Estimates, from a fitted model

# ML-estimated refractive index n; ML-estimated modulus of compression [GPa]; ML-estimated forbidden gap [eV]; ML-estimated atomic volume Ω [Å³]
Na₂MoSe₄ = 2.54, 18.2, 1.7, 27.2
Sn₂Te₂MoS₂ = 3.97, 35.6, 0.63, 25.6
TiMo2O12H8 = 1.81, 26.6, 3.7, 10.86
Na2AlH4FO4 = 1.45, 36.7, 6.7, 10.06
H₂SO₃ = 1.55, 12.4, 6.9, 11.19
BaCl₂O₆ = 1.58, 26.7, 7.6, 16.24
BaH₂SO₅ = 1.60, 41.5, 7.4, 12.35
Cs1.8Na0.2TeO4 = 1.65, 27.8, 3.9, 21.4